Neural-network predictions for real and hypothetical materials.

Hf$_{4}$Li$_{7}$NaNi$_{4}$O$_{16}$ in P4/mbm, #127 by ML-r2SCAN+U => electron effective mass m* 2.03 m₀
Ca3Fe2WO9 in P-3m1 by ML-r2SCAN+U => electron effective mass m* 3.4 m₀
Cd$_{2}$S$_{2}$Se$_{6}$Si$_{3}$ in P2, #3 by ML-DFT-r2SCAN => electron effective mass m* 0.32 m₀
ReGe2MoO6 in Cc by ML-DFT-r2SCAN => electron effective mass m* 3.9 m₀
O$_{5}$SiSnZn in Pnnm, #58 by ML-DFT-r2SCAN => electron effective mass m* 0.37 m₀
La$_{3}$LiO$_{9}$Ti$_{2}$ in P2$_{1}$/c, #14 by ML-DFT-r2SCAN => electron effective mass m* 2.9 m₀
Nb5H10C10N5O2 in R-3m by ML-r2SCAN, without spin-orbit coupling, over all directions => electron effective mass m* 1.74 m₀
NiO$_{6}$TiY$_{2}$ in R-3, #148 by ML-r2SCAN+U => electron effective mass m* 5.5 m₀
AsCo$_{2}$O$_{6}$Ta in P-3, #147 by ML-r2SCAN+U => electron effective mass m* 3.0 m₀
CaO$_{6}$SiW in P312, #149 by ML-DFT-r2SCAN => electron effective mass m* 1.27 m₀
B$_{4}$NdO$_{12}$Sc$_{3}$ in C2, #5 by ML-DFT-r2SCAN => electron effective mass m* 6.5 m₀
HoScSe3 in Pnma by ML-DFT-r2SCAN => electron effective mass m* 1.03 m₀
BiMgO$_{5}$V in P-1, #2 by ML-DFT-r2SCAN => electron effective mass m* 4.1 m₀
Au$_{2}$GdInO$_{5}$Sr in P-1, #2 by ML-DFT-r2SCAN => electron effective mass m* 0.55 m₀
C6H8NO3P in Cc by ML-r2SCAN+rVV10 => electron effective mass m* 5.5 m₀
SnH$_{4}$C$_{7}$S$_{4}$N$_{4}$ in Fdd2, #43 by ML-r2SCAN+rVV10 => electron effective mass m* 4.1 m₀
AgSr$_{2}$O$_{2}$Cl in R$\bar{3}$m by ML-DFT-r2SCAN => electron effective mass m* 0.80 m₀
CuLaMgS$_{3}$ in Cmcm, #63 by ML-r2SCAN+rVV10 => electron effective mass m* 0.73 m₀
Na3Sr3SbP2 in P-62m by ML-r2SCAN+rVV10 => electron effective mass m* 0.36 m₀
C$_{26}$H$_{14}$Cl$_{2}$Ru$_{2}$O$_{4}$ in P-1, #2 by ML-r2SCAN+rVV10 => electron effective mass m* 7.0 m₀
Cs$_{2}$HfLa$_{2}$Se$_{6}$ in I4/mcm, #140 by ML-r2SCAN+rVV10 => electron effective mass m* 0.74 m₀
Ti4O7 in P1 by ML-r2SCAN+U => electron effective mass m* 5.0 m₀
F$_{12}$MnSrTiZr in Fm-3m, #225 by ML-r2SCAN+U => electron effective mass m* 32 m₀
F$_{6}$RbSe in R-3m, #166 by ML-DFT-r2SCAN => electron effective mass m* 6.5 m₀
Ag$_{3}$F$_{6}$O$_{6}$Rb$_{3}$W$_{2}$ in R-3, #148 by ML-DFT-r2SCAN => electron effective mass m* 2.38 m₀
Br$_{4}$K$_{2}$Sr in P1, #1 by ML-r2SCAN+rVV10 => electron effective mass m* 0.41 m₀
C$_{11}$H$_{11}$BrN$_{2}$O$_{2}$Ge in P-1, #2 by ML-r2SCAN+rVV10 => electron effective mass m* 5.7 m₀
AlCoMnO$_{4}$ in P1, #1 by ML-r2SCAN+U => electron effective mass m* 3.1 m₀
Lu$_{3}$O$_{32}$P$_{6}$Sr$_{2}$Y$_{7}$ in Pc, #7 by ML-DFT-r2SCAN => electron effective mass m* 0.73 m₀
V3B3N2O2F26 in C2/c by ML-r2SCAN+rVV10 => electron effective mass m* 45 m₀
MgZnGeF6 in P312 by ML-DFT-r2SCAN => electron effective mass m* 0.76 m₀
F$_{8}$NiSb$_{2}$ in C2/c, #15 by ML-r2SCAN+U => electron effective mass m* 8.0 m₀